Calculated results with some random noise added

- α-quartz silica, C–S complex (C_O–S_O): approximate HSE06 (remark: the host may rearrange around C_O–S_O(+2)) trap depth Ec − Et (2+/+) 6.26 eV
- bixbyite indium oxide [Ia-3, cubic], Sn–W complex (Sn_In–W_In): approximate HSE06 trap depth Ec − Et (4+/3+) -0.03 eV